# Output of a DFT surrogate for known or invented materials (not calculations)

Calculations on RbK₂AsO₄ [I4̄2m, No. 121] with ML-DFT (r2SCAN) yield an elastic constant (C66) of 14.2 GPa.